formula	symmetry	case	theory	remark	result
Fe2 Ga1 Pd6	No. 12	(131) facet	an ML model of the study of adsorption in HSE06+D4 (starting from r2SCAN's structures)	-	HSE06-D4 Ead of H -0.6 eV
amorphous SiO2/HfO2 with an oxide layer of 50% Al and 50% V	-	-	ML-r2SCAN	a learned potential made the glass; this method failed a lab check; the HfO2 is largely crystalline	threshold voltage shift 0.03 V